Estimates, from a fitted model

# ML-estimated electron affinity [eV]; ML-estimated incompressibility [GPa]
CaO3Tl4: 3.12 29.1
SiH6CI3N: 2.98 10.0
CeIn2Se5: 4.36 46.5
Mg0.4Sr0.6Se: 2.26 48.5
Zr0.92Hf0.08Br3.23: 4.60 15.1
silver hydride (AgH) (Fm-3m, no. 225): 3.40 57
Zr0.99Ga0.01S2: 5.25 37.7
CClNPdS (Pnma, no. 62): 4.12 14.9
Zn0.27Mg0.73Te: 3.23 41.3
CsPd: 1.46 18.9
cesium selenide (Cs2Se): 0.47 13.8
AlGa2Sb3: 4.06 57
Ir0.6365Rh0.0335S2: 4.88 123
GeH3I: 2.32 8.1
N2Sn1.35Zn0.65: 4.46 138
Cl7Cs3KTb: 0.55 17.2
B3Hf6N11: 3.05 213
C0.85O0.15: 3.54 66
K3MoF9: 3.87 24.3
Ag2GeSe4Zn: 4.83 51
Ag1.691Li0.089Se: 4.49 56
CsCu0.7Au0.3: 1.78 10.6
CsCa0.96Tm0.04Br2.4Cl0.6: 1.07 18.8
Zn0.1Cd0.9Se: 4.89 54
Li2.94Au0.06Sb: 2.51 28.4
Cs3Mn2P2Rb2Sb: 0.96 17.6
holmium(III) selenide (Ho2Se3): 3.66 60
SbTe2H18C6F3: 2.84 9.6
NaO2N3: 2.41 19.0
Dy1.92Er0.08S3: 4.41 86
Al2Hg2Te5: 4.33 31.9
Sn0.4978Ge0.4978Te: 4.04 32.1